Learned estimates of DFT results for real and hypothetical materials (not simulated directly).

[ML-RPBE] Hf2MoAl3 (Cmcm), (100) slab: adsorption energy of S by RPBE = -2.59 eV